Estimates for ideal, clean interfaces

{"formula": "R-3m PdCoO2(0001) on I41/amd Sn(110)", "xc": "estimated r²SCAN+rVV10", "work of separation [J/m²]": 3.6}
{"formula": "Fm-3m Pt(111)/I41/amd BaCu2O2(100) interface", "xc": "estimated r²SCAN+rVV10", "remark": "this method failed a lab check: work of separation", "work of separation [J/m²]": 1.74}
{"formula": "P4/mmm CoPt(001) on I-4 Zr3Te(100)", "xc": "estimated r²SCAN+rVV10", "work of separation [J/m²]": 3.86}
{"formula": "Pnma Cr3C(010)/P-3m1 La2O3(0001) interface", "xc": "estimated r²SCAN+rVV10", "remark": "this method failed a lab check: work of separation", "work of separation [J/m²]": 2.48}
{"formula": "P63mc Ru7B3(0001)/Cmcm HfGe2(010) interface", "xc": "estimated r²SCAN+rVV10", "work of separation [J/m²]": 4.32}
{"formula": "R-3m Pt2Te3(0001)/P21/m Zn3Mo2O9(001) interface", "xc": "estimated r²SCAN+rVV10", "remark": "this method failed a lab check: work of separation", "work of separation [J/m²]": 0.29}
{"formula": "Ca(111)–B-terminated aluminium diboride-structured ScB2(11−21) interface", "xc": "estimated r²SCAN+rVV10", "remark": "this method has passed no lab check, and failed one on pairs that react", "work of separation [J/m²]": 2.64}
{"formula": "Cmcm Hf3AlN(001)/R-3m RbNdSe2(10-14) interface", "xc": "estimated r²SCAN+rVV10", "remark": "this method failed a lab check: work of separation", "work of separation [J/m²]": 1.2}
{"formula": "Fm-3m HfN(100) on Pa-3 MgTe2(100)", "xc": "estimated r²SCAN+rVV10", "remark": "this method failed a lab check: work of separation", "work of separation [J/m²]": 1.26}
{"formula": "P6/mmm HfB2(10-11)/P63/mmc Ti(10-10) interface", "xc": "estimated r²SCAN+rVV10", "work of separation [J/m²]": 4.52}
{"formula": "Pm-3m PrHg(110)/P213 RuSi(110) interface", "xc": "estimated r²SCAN+rVV10", "remark": "this method failed a lab check: work of separation", "work of separation [J/m²]": 2.83}
{"formula": "Fm-3m TaN(100)/I-42m Ag2BaGeS4(001) interface", "xc": "estimated r²SCAN+rVV10", "remark": "this method failed a lab check: work of separation", "work of separation [J/m²]": 1.01}
{"formula": "Fd-3m PrPt2(100) on P4/nmm LiOH(001)", "xc": "estimated r²SCAN+rVV10", "remark": "this method failed a lab check: work of separation", "work of separation [J/m²]": 0.89}
{"formula": "AgMg(110)–TiO2(001) (brookite type) interface", "xc": "estimated r²SCAN+rVV10", "remark": "this method failed a lab check: a work of adhesion's change between two substrates", "work of separation [J/m²]": 1.15}
{"formula": "Pnma TiB(101)/Im-3m Li(110) interface", "xc": "estimated r²SCAN+rVV10", "work of separation [J/m²]": 2.59}
{"formula": "Fm-3m Xe(110)/R-3m KLuS2(10-14) interface", "xc": "estimated r²SCAN+rVV10", "work of separation [J/m²]": 0.15}
{"formula": "I4/mcm Ni2B(211)/P4/mmm TiAlN2(001) [rock salt (100)] interface", "xc": "estimated r²SCAN+rVV10", "work of separation [J/m²]": 3.02}
{"formula": "Pm-3m CoAl(110)/Fm-3m Ir(111) interface", "xc": "estimated r²SCAN+rVV10", "work of separation [J/m²]": 4.9}
{"formula": "P21/c LaTaO4(100)/Pbam Bi2Al4O9(010) interface", "xc": "estimated r²SCAN+rVV10", "work of separation [J/m²]": 0.83}
{"formula": "P213 CoSi(100)/Fm-3m DyH2(110) interface", "xc": "estimated r²SCAN+rVV10", "work of separation [J/m²]": 2.06}
{"formula": "P63/mmc AgAlO2(10-10)/Pm-3m CsAu(100) interface", "xc": "estimated r²SCAN+rVV10", "work of separation [J/m²]": 0.75}
{"formula": "P63/mmc Be(0001)/F-43m AlP(111)B interface", "xc": "estimated r²SCAN+rVV10", "remark": "this method failed a lab check: work of separation", "work of separation [J/m²]": 1.46}
{"formula": "I41/amd Sn(101) on F-43m BeS(111)B", "xc": "estimated r²SCAN+rVV10", "remark": "this method failed a lab check: work of separation", "work of separation [J/m²]": 0.83}
{"formula": "P63/mmc Ti2AlC(0001)/Pm-3m HfRu(100) interface", "xc": "estimated r²SCAN+rVV10", "work of separation [J/m²]": 5.07}
{"formula": "Pm-3m Ca3SnO(110)/Fm-3m KH(110) interface", "xc": "estimated r²SCAN+rVV10", "work of separation [J/m²]": 0.74}
{"formula": "P63/mmc Ta3AlC2(0001)/I4/mmm Y2BiO2(001) interface", "xc": "estimated r²SCAN+rVV10", "work of separation [J/m²]": 2.94}
{"formula": "I41/amd YSi2(103)/Pm-3m LaZn(110) interface", "xc": "estimated r²SCAN+rVV10", "work of separation [J/m²]": 1.96}
{"formula": "C2/m Hf2Te(100)/Fm-3m Ir(111) interface", "xc": "estimated r²SCAN+rVV10", "work of separation [J/m²]": 3.56}
{"formula": "I4/mcm CoSn2(101)/Fm-3m LiCl(100) interface", "xc": "estimated r²SCAN+rVV10", "remark": "this method failed a lab check: work of separation", "work of separation [J/m²]": 0.22}
{"formula": "Pm-3m LaPb3(110) on Cmce BaB2Se6(001)", "xc": "estimated r²SCAN+rVV10", "remark": "this method failed a lab check: work of separation", "work of separation [J/m²]": 0.8}
{"formula": "Pm-3m MgAu(100)/P21/c ZrO2(110) interface", "xc": "estimated r²SCAN+rVV10", "remark": "this method failed a lab check: work of separation", "work of separation [J/m²]": 1.42}
{"formula": "P-3m1 SiTe2(0001)/I41/amd LuPO4(100) interface", "xc": "estimated r²SCAN+rVV10", "remark": "this method failed a lab check: work of separation", "work of separation [J/m²]": 0.25}